# Learned estimates of DFT results for materials that may not exist

ML-r²SCAN+U run on tetragonal Cs3MnCl5 (I4/mcm, #140), temperature: 300 K finished: isotopically pure lattice thermal conductivity = 0.4 W/m·K
ML-HSE06 hybrid DFT run on monoclinic Mn3Cr3Si2TeSe3 (C2/m, #12) finished: estimated band gap Eg = 0.0 eV
ML-r2SCAN meta-GGA run on amorphous Zr79Ba21 oxynitride with 21% N (remark: a learned potential made the glass) finished: total dielectric constant (electronic + ionic) = 22
ML-r2SCAN meta-GGA run on orthorhombic LaRh3GaB (Cmcm, #63) finished: estimated band gap Eg = 0.0 eV